{"formula": "Pt5PdSi", "sg": "P4/mmm", "xc": "ML-r²SCAN", "electrical resistivity at 300 K [μΩ·cm]": 13.7}
{"formula": "Nb6FeRh", "sg": "Pm-3", "xc": "ML-r²SCAN", "electrical resistivity at 300 K [μΩ·cm]": 54}
{"formula": "Hf6CuBi2", "sg": "P-62m", "xc": "ML-r²SCAN", "electrical resistivity at 300 K [μΩ·cm]": 57}
{"formula": "InFeP", "sg": "Pnma", "xc": "ML-r²SCAN", "electrical resistivity at 300 K [μΩ·cm]": 84}
{"formula": "Dy3IrGa3Zn2", "sg": "R3m", "xc": "ML-r²SCAN", "electrical resistivity at 300 K [μΩ·cm]": 55}
{"formula": "Fe6CoSn8B8Rh", "sg": "R3m", "xc": "ML-r²SCAN", "electrical resistivity at 300 K [μΩ·cm]": 41.1}
{"formula": "Fe7Ti", "sg": "Immm", "xc": "ML-PBEsol", "electrical resistivity at 300 K [μΩ·cm]": 21.8}
{"formula": "Ti4Ni6N9O6", "sg": "P4mm", "xc": "ML-PBEsol + SOC", "electrical resistivity at 300 K [μΩ·cm]": 70}
{"formula": "Ti2CdN", "sg": "P63/mmc", "xc": "ML-r²SCAN", "electrical resistivity at 300 K [μΩ·cm]": 21.5}
{"formula": "NiNb3S6", "sg": "P6322", "xc": "ML-PBEsol", "electrical resistivity at 300 K [μΩ·cm]": 93}
{"formula": "Na4Ta9Be3C14", "sg": "I4/m", "xc": "ML-r²SCAN", "electrical resistivity at 300 K [μΩ·cm]": 48}
{"formula": "HoPtGa", "sg": "Pnma", "xc": "ML-r²SCAN", "electrical resistivity at 300 K [μΩ·cm]": 34.5}
{"formula": "Sc4Ga5Si2", "sg": "P2/m", "xc": "ML-r²SCAN", "electrical resistivity at 300 K [μΩ·cm]": 33.2}
{"formula": "YFePt2", "sg": "P63/mmc", "xc": "ML-r²SCAN", "electrical resistivity at 300 K [μΩ·cm]": 36.4}
{"formula": "CePdZn", "sg": "Pnma", "xc": "ML-PBEsol + SOC", "electrical resistivity at 300 K [μΩ·cm]": 65}
{"formula": "Zr6P5", "sg": "C2/m", "xc": "ML-r²SCAN", "electrical resistivity at 300 K [μΩ·cm]": 61}
{"formula": "Co2CuGe3", "sg": "Cmmm", "xc": "ML-PBEsol", "electrical resistivity at 300 K [μΩ·cm]": 15.5}
{"formula": "SrPdGe3", "sg": "Cmcm", "xc": "ML-r²SCAN", "electrical resistivity at 300 K [μΩ·cm]": 27.0}
{"formula": "Ba5Mn4Mo2Os2O20", "sg": "Pm", "xc": "ML-PBEsol", "electrical resistivity at 300 K [μΩ·cm]": 135}
{"formula": "YCu4B", "sg": "P6/mmm", "xc": "ML-PBEsol", "electrical resistivity at 300 K [μΩ·cm]": 15.9}
{"formula": "AuAs", "sg": "P63/mmc", "xc": "ML-r²SCAN", "electrical resistivity at 300 K [μΩ·cm]": 24.8}
{"formula": "Ca3Mg2Ag3", "sg": "P63/mcm", "xc": "ML-PBEsol + SOC", "electrical resistivity at 300 K [μΩ·cm]": 24.0}
{"formula": "Nb7TaN8", "sg": "Fm-3m", "xc": "ML-r²SCAN", "electrical resistivity at 300 K [μΩ·cm]": 36.4}
{"formula": "Sc2SbI2", "sg": "P-3m1", "xc": "ML-PBEsol", "electrical resistivity at 300 K [μΩ·cm]": 58}
{"formula": "InGa2", "sg": "Fm-3m", "xc": "ML-PBEsol + SOC", "electrical resistivity at 300 K [μΩ·cm]": 10.1}
{"formula": "Zr3MoC4", "sg": "R-3m", "xc": "ML-PBEsol", "electrical resistivity at 300 K [μΩ·cm]": 64}
{"formula": "Mg3Ni6As3Se4S8", "sg": "P4/mmm", "xc": "ML-r²SCAN", "electrical resistivity at 300 K [μΩ·cm]": 71}
{"formula": "CoMgSi", "sg": "Pnma", "xc": "ML-r²SCAN", "electrical resistivity at 300 K [μΩ·cm]": 25.5}
{"formula": "Dy3Ag6Sn5", "sg": "Cc", "xc": "ML-r²SCAN", "electrical resistivity at 300 K [μΩ·cm]": 50}
{"formula": "BaMg4Au4", "sg": "P42/nmc", "xc": "ML-r²SCAN", "electrical resistivity at 300 K [μΩ·cm]": 25.4}
{"formula": "MnZr2N3", "sg": "R3m", "xc": "ML-r²SCAN", "electrical resistivity at 300 K [μΩ·cm]": 91}
{"formula": "Hf7Ta8MoC16", "sg": "P4/mmm", "xc": "ML-PBEsol + SOC", "electrical resistivity at 300 K [μΩ·cm]": 27.3}